Estimates, from a fitted model

compound | ML-estimated band gap [eV]
Mg2B1.95In0.05O5 is 6.9
AgRhGeS$_4$ is 1.4
CsLu$_{0.96}$Y$_{0.04}$S$_2$ is 3.8
DyPSe₄ is 1.9
Cs2HfBr6 (space group Fm-3m) is 4.2
ZrS$_{1.75}$O$_{0.25}$ is 1.9
Yb$_4$LuFe$_3$O$_{12}$ is 2.7
Cu$_3$Bi$_6$O$_{10}$Cl is 1.9
Sr$_{0.21}$Yb$_{0.1}$Er$_{0.015}$F$_{2.79}$ is 3.4
Ga$_2$PSe$_4$ is 2.1
K$_2$Li$_{0.96}$Na$_{0.04}$PdF$_6$ is 2.5
ZnIn$_2$S$_{3.92}$Te$_{0.08}$ is 2.6
K2ZnSi3Se8 is 3.1
Ba$_{1.92}$Ni$_{0.08}$SrTe$_3$ is 2.8
Pr$_2$TeS$_6$ is 1.8
YbHO$_2$ is 4.6
In$_{0.2}$Ga$_{0.8}$FeO$_3$ is 2.2
SnPtSe$_4$ is 1.0
Rb$_2$NaAuCl$_6$ is 1.9
BaGa2SiSe6 is 2.8
Ca$_2$MnW$_{0.98}$Mo$_{0.02}$O$_6$ is 2.1
Zn$_{0.93}$Cd$_{0.07}$Cu$_2$SnS$_4$ (space group I-4, #82) is 1.5
Ir$_{0.67}$Se$_{1.9}$O$_{0.1}$ is 0.67
FeNd4SeS6 (space group P63mc) is 1.4
KCuGeSe$_3$ is 1.5
Tl2PdI5.52Br0.48 is 1.1
CsGd$_2$Ag$_{2.9}$Cu$_{0.1}$Se$_5$ (space group Cmcm, #63) is 1.7
Pr4S3O4 is 2.6
Ba$_5$Sr$_4$Ag$_3$As$_7$ is 1.0
LiGdS$_2$ (space group C2/c, #15) is 3.3
Zn3AgO6 is 1.9
LiCl0.25I0.75 is 6.2